Values estimated by a neural network for known or invented materials

Crystal, Symmetry, Case, Method, Result
orthorhombic GaIn₂N₃, "Pna2₁, orthorhombic", (110) surface plane, ML-r²SCAN, adsorption energy of O by r2SCAN 1.89 eV
tetragonal BTi₃, "P4₂/n, tetragonal", (111) surface plane, an ML model of the study of adsorption in HSE06 (starting from r²SCAN's structures), adsorption energy of OH by HSE06 -2.61 eV
Pt2Ni3Ga, P-3m1, (11-20) surface, an ML model of the study of adsorption in HSE06 (starting from r²SCAN+rVV10's structures), adsorption energy of H by HSE06 -0.75 eV
tetragonal CuZn₈, "I4/mmm, tetragonal", (001) surface plane, ML-r²SCAN, adsorption energy of H by r2SCAN 0.31 eV